Surrogate-model predictions

| crystal | theory | remark | work of separation [J/m²] |
|---|---|---|---|
| Pnma ZrGe(110) on Cmc21 Bi2SiO5(100) | ML-estimated r2SCAN+rVV10 | this method failed a lab check: work of separation | 2.3 |
| osmium(0001)/zinc aluminate (001) (spinel type) interface | ML-estimated r2SCAN+rVV10 | this method failed a lab check: a work of adhesion's change between two substrates | 1.08 |
| cubic Ba$_3$SnO(100) covered by hexagonal titanium(10$\bar{1}$1) | ML-estimated r2SCAN+rVV10 | - | 1.98 |
| tetragonal bismuth oxychloride (001) covered by orthorhombic Bi$_2$TeO$_6$(110) | ML-estimated r2SCAN+rVV10 | - | 0.37 |
| tetragonal SrGa$_4$(112) covered by hexagonal Ti$_2$GaN(0001) | ML-estimated r2SCAN+rVV10 | - | 3.08 |
| cubic potassium magnesium fluoride (100) covered by orthorhombic palladium monogermanide (101) | ML-estimated r2SCAN+rVV10 | this method failed a lab check: work of separation | 0.46 |
| hexagonal titanium(10$\bar{1}$1) covered by cubic tantalum(111) | ML-estimated r2SCAN+rVV10 | - | 4.71 |
| tetragonal CsAgO(110) covered by orthorhombic molybdenum diphosphide (010) | ML-estimated r2SCAN+rVV10 | this method failed a lab check: work of separation | 0.57 |
| tetragonal Si$_3$Ge(110) [diamond structure (100)] covered by rhombohedral NaErS$_2$(10$\bar{1}$4) | ML-estimated r2SCAN+rVV10 | - | 0.93 |
| tetragonal copper gallium diselenide (110) covered by cubic scandium fluoride (110) | ML-estimated r2SCAN+rVV10 | - | 0.84 |
| cubic lanthanum phosphide (100) covered by tetragonal HgCdTe$_2$(001) [zincblende (100)] | ML-estimated r2SCAN+rVV10 | - | 0.59 |
| cubic TbZn(110) covered by hexagonal chromium aluminum carbide (10$\bar{1}$0) | ML-estimated r2SCAN+rVV10 | - | 2.51 |